Machine-learning estimates for real and hypothetical materials (not first-principles results)

ML-r2SCAN+rVV10 run on amorphous La55Mg29Sc12Zr4 oxide (remark: a learned potential made the glass) finished: formation energy = -3.47 eV per atom
ML-DFT (r2SCAN) run on largely disordered Mo3La gate electrode on a-ZrO2, with 2 O/nm² at the interface (remark: a learned potential made the glass; this method failed a lab check) finished: effective metal work function = 3.53 eV
ML-r2SCAN+rVV10 run on GeSiN2 (Pmm2) finished: bulk modulus = 114 GPa
ML-r2SCAN+rVV10 with HSE06 band edges run on Mg2TeSe (P3m1), Te-on-Se antisite, in the growth that favours it most (remark: further charges may be stable) finished: E_form (E_F at midgap) = -0.08 eV
ML-r2SCAN+rVV10 with HSE06 band edges run on C2/m TaSb2(20-1) on Fm-3m BaF2(111) (remark: this method failed a lab check) finished: barrier height Φ_Bn = 3.64 eV
ML-DFT (r2SCAN) run on K3DyV2O8 (P-3m1) finished: electron effective mass = 1.74 m0
ML-DFT (r2SCAN) run on Zr3Ga2 (P4/mbm) (remark: without LO-TO splitting) finished: highest Γ-point phonon frequency = 254 cm⁻¹
ML-r2SCAN+rVV10 run on CaCe2Te2Se2 (P2/m), (11-1) surface, from the bulk band edges finished: E_vac − E_VBM = 4.40 eV